## YAsSe (I4122, no. 98)
ML-r2SCAN results
cohesive energy with spin-orbit coupling: 4.70 eV/atom

## ScZn4Hf (P4/mmm, no. 123)
ML-r2SCAN results
cohesive energy with spin-orbit coupling: 2.95 eV/atom

## Ti8C3N3S2 (P-3m1, no. 164)
ML-r2SCAN results
cohesive energy with spin-orbit coupling: 6.54 eV/atom

## Rb2BiScS4 (C2, no. 5)
ML-r²SCAN+rVV10 results
cohesive energy with spin-orbit coupling: 3.90 eV/atom

## Rb2CeI5Cl (I4mm, no. 107)
ML-r²SCAN+rVV10 results
cohesive energy with spin-orbit coupling: 3.09 eV/atom

## Cu4InRh5 (P4/mmm, no. 123)
ML-r2SCAN results
cohesive energy with spin-orbit coupling: 4.41 eV/atom

## Mn3Sb (Pm-3m)
ML-r2SCAN results
cohesive energy with spin-orbit coupling: 3.14 eV/atom

## Mg2SbN3 (Cmc21)
ML-r2SCAN results
cohesive energy with spin-orbit coupling: 3.88 eV/atom

## CaN2Ir2 (I4/mmm, no. 139)
ML-r2SCAN results
cohesive energy with spin-orbit coupling: 5.30 eV/atom

## CaHf2N3 (P63/mmc, no. 194)
ML-r2SCAN results
cohesive energy with spin-orbit coupling: 6.60 eV/atom

## Sc4AuGaN2 (P-6m2, no. 187)
ML-r2SCAN results
cohesive energy with spin-orbit coupling: 5.39 eV/atom

## HfZr2Zn6Cu3Au12 (P4/mmm, no. 123)
ML-r2SCAN results
cohesive energy with spin-orbit coupling: 3.67 eV/atom

## Ca4CuNiH24Ir6 (R-3m)
ML-r2SCAN results
cohesive energy with spin-orbit coupling: 3.49 eV/atom

## RbLiNaCl3 (P21/m, no. 11)
ML-r²SCAN+rVV10 results
cohesive energy with spin-orbit coupling: 3.39 eV/atom

## MnTe3Pd2Au3 (Cmcm, no. 63)
ML-r2SCAN results
cohesive energy with spin-orbit coupling: 3.39 eV/atom

## Rb2CrWN4 (C2/c)
ML-r2SCAN results
cohesive energy with spin-orbit coupling: 4.64 eV/atom

## Ba8Sn8PdRh7 (P213, no. 198)
ML-r2SCAN results
cohesive energy with spin-orbit coupling: 4.10 eV/atom

## W7Nb5 (Cmmm, no. 65)
ML-r2SCAN results
cohesive energy with spin-orbit coupling: 7.14 eV/atom

## CdAl2Br8 (C2/m, no. 12)
ML-r²SCAN+rVV10 results
cohesive energy with spin-orbit coupling: 2.90 eV/atom

## In2AlAuSe6 (C2/c, no. 15)
ML-r²SCAN+rVV10 results
cohesive energy with spin-orbit coupling: 3.34 eV/atom

## LaTa5Mo6 (Immm)
ML-r2SCAN results
cohesive energy with spin-orbit coupling: 6.31 eV/atom

## TlScV2O8 (P-3m1)
ML-r2SCAN results
cohesive energy with spin-orbit coupling: 5.57 eV/atom

## Zr3ScNi3IrPt20 (P4/mmm, no. 123)
ML-r2SCAN results
cohesive energy with spin-orbit coupling: 5.78 eV/atom

## C6H16I2N2Pd (C2/c, no. 15)
ML-r²SCAN+rVV10 results
cohesive energy with spin-orbit coupling: 3.88 eV/atom